# Properties predicted by machine learning for possibly hypothetical materials

Q: What does ML-r2SCAN+rVV10 give for Cd7MgTe16 (P-4, tetragonal)?
A: The m_h is 0.92 mₑ.

Task: estimate the ML-r²SCAN result for the Ga2PtTa4 (110) surface (I4/mmm, tetragonal).
Answer: electron work function 4.54 eV

Q: What does ML-r²SCAN give for Ti-Nb-Si-O glass (cation ratio Ti:Nb:Si = 67:28:5) (remark: a learned potential made the glass)?
A: The static relative permittivity is 26.9.

Q: What does ML-r2SCAN+rVV10 give for tetragonal Mo5Si3(110)/tetragonal SnO2(100), fit 2 (remark: this method failed a lab check)?
A: The work of separation is 2.93 J/m².

Q: What does ML-r2SCAN+rVV10 give for amorphous W53Ge11Se36 (remark: a learned potential made the glass)?
A: The E is 84 GPa.

Q: What does an ML model of the study of a defect (r2SCAN, against HSE06's band edges) give for Cu on Si's site in SiC (P63mc) (remark: further charges may be stable)?
A: The defect formation energy (DFE) with E_F at the center of the band gap, under defect-favoring growth conditions is 4.73 eV.

Q: What does ML-r2SCAN+rVV10 give for orthorhombic BaAg2(011)/quartz-type AlAsO4(0001) (remark: this method failed a lab check)?
A: The work of separation is 2.00 J/m².

Q: What does ML-r2SCAN+rVV10 give for Si-Nb-Y-O glass (cation ratio Si:Nb:Y = 45:29:26) (remark: a learned potential made the glass)?
A: The density is 3.81 g/cm³.

Task: estimate the ML-r2SCAN+rVV10 with HSE06 band edges result for tetragonal FeF2(110)/orthorhombic ZnCl2(010).
Answer: valence band offset ΔE_v (positive if lower in ZnCl2) 2.48 eV

Task: estimate the ML-RPBE result for the MnLa3Si5 (0001) surface (P-62c, hexagonal).
Answer: RPBE adsorption energy of OH -1.53 eV

Task: estimate the ML-HSE06 result for Ga3AsSe6 (P21/c).
Answer: predicted bandgap 2.14 eV

Task: estimate the ML-HSE06 + SOC result for In0.375Al0.625N/In0.125Al0.875N on Al0.8125Ga0.1875N(0001) (remark: this method failed a lab check).
Answer: valence band offset ΔE_v (positive if lower in In0.125Al0.875N) 0.57 eV